Estimates, from a fitted model

Columns: ML-estimated band gap [eV]; ML-estimated Debye temperature [kelvins]; ML-estimated highest zone-center phonon frequency [THz]
CaBe2WO6 is 3.78 535 31
In0.9Ga0.1As0.4P0.6 is 1.06 281 10
Cd0.7Cu0.3Br2 is 2.57 144 6.8
Sr4Si3S9Cl2 is 3.73 277 19
Bi2Se2.94S0.06 is 0.42 176 5.7
Rb2Sb (#62) is 0.66 136 4.3
Sm1.99Au0.01O3 is 4.82 365 17
CsYMgSe3 is 2.90 191 8.2